Surrogate-model predictions

We ran ML-estimated HSE06 on Sb substituting for Al beside C at an Al site in wurtzite AlN (remark: shallow levels aren't counted) and found that its ε(-2/-3) − E_V is 4.95 eV.
We ran surrogate HSE06 on a substitutional phosphorus impurity next to an interstitial vanadium atom in Si-I (remark: shallow levels aren't counted) and found that its (2+/+) thermodynamic transition level above the valence band edge is 0.49 eV.
We ran ML-HSE06 on the Be_Si-Hf_Si complex in Si2N2O (Cmc21) (remark: shallow levels aren't counted) and found that its thermodynamic 0/-1 level above the valence band is 1.24 eV.
When the first-neighbour pair formed by the Ni interstitial and a single Ga interstitial in wurtzite GaN (P63mc) is calculated with ML-HSE06 (remark: shallow levels aren't counted), the transition level for +4/+3 relative to the VBM is 0.05 eV.
When an extra, interstitial O atom beside interstitial Fe in bixbyite In2O3 is calculated with ML-predicted HSE06 (remark: shallow levels aren't counted), the transition level above valence band (+2/+1) is 1.31 eV.
We ran ML-estimated HSE06 on the first-neighbour pair formed by an empty Zr lattice site and Na at a site normally held by Zr in monoclinic ZrO2 (P21/c) (remark: shallow levels aren't counted) and found that its -3/-5 level relative to the VBM is 2.41 eV.
When interstitial Be beside Pt replacing a C atom in 4H-SiC is calculated with ML-predicted HSE06 (remark: shallow levels aren't counted), the transition level above valence band (+2/+1) is 1.39 eV.
We ran ML-estimated HSE06 on the Ga-on-Y substitution in the first coordination shell of substitutional Nb on the Y site in bixbyite Y2O3 (remark: shallow levels aren't counted) and found that its transition level above valence band (+1/0) is 4.15 eV.
When F occupying one O site and an extra Co atom between lattice sites on neighbouring sites in B4 ZnO is calculated with ML-estimated HSE06 (remark: shallow levels aren't counted), the +3/+2 thermodynamic level (from VBM) is 0.73 eV.
When La on B's site next to interstitial F in h-BN is calculated with ML-HSE06 (remark: shallow levels aren't counted), the E(+1/0) − E_VBM is 1.6 eV.
When interstitial K beside a Lu atom occupying a Zr site in HfZrO4 (Pc) (an ordered alloy) is calculated with ML-estimated HSE06 (remark: shallow levels aren't counted), the +1/0 level, VBM-referenced is 0.48 eV.
We ran ML-predicted HSE06 on Sn on Ga's site next to interstitial N in zinc-blende GaP (remark: shallow levels aren't counted) and found that its +1/0 level relative to the VBM is 0.51 eV.
When interstitial Co next to interstitial Li in monoclinic HfO2 is calculated with surrogate HSE06 (remark: shallow levels aren't counted), the location of ε(+3/+2) above the valence band edge is 2.53 eV.
We ran estimated HSE06 on Ca replacing a Si atom paired with a Mg atom occupying a Si site in beta-Si3N4 (remark: shallow levels aren't counted) and found that its -1/-2 level, VBM-referenced is 1.77 eV.
When the Cu_i-N_i complex in β-Ga2O3 is calculated with ML-estimated HSE06 (remark: shallow levels aren't counted), the +3/+2 charge-state transition energy above the VBM is 1.33 eV.
When a complex of the H interstitial and Na substituting for Hf at nearest-neighbour separation in hafnon (HfSiO4) is calculated with ML-predicted HSE06 (remark: shallow levels aren't counted), the location of ε(+1/0) above the valence band edge is 0.39 eV.